1. TiSi₂ (111) (Fddd)/Sb₂TeSe₂ (0001) stack: ML-r2SCAN+rVV10 interface dipole barrier 0.36 eV
2. Hf (0001)/CdSnP₂ (110) stack: ML-r2SCAN+rVV10 interface dipole barrier 0.08 eV
3. TaIr₃ (100)/LaVO₄ (001) stack: ML-r2SCAN+rVV10 interface dipole barrier 0.57 eV
4. C2/c SrGeO3(11-1) on P42/nmc HfO2(001): ML-r2SCAN+rVV10 interface dipole barrier -1.29 eV
5. IrO₂ (101)/SrSe (100) stack: ML-r2SCAN+rVV10 interface dipole barrier 1.58 eV
6. SrTiO₃ (100)/BiGaO₃ (001) stack: ML-r2SCAN+rVV10 interface dipole barrier -0.39 eV
7. SrNb₂O₆ (010)/ZnF₂ (100) stack: ML-r2SCAN+rVV10 interface dipole barrier -1.17 eV
8. TaSe₃ (001)/Sc₄C₃ (100) stack: ML-r2SCAN+rVV10 interface dipole barrier 2.89 eV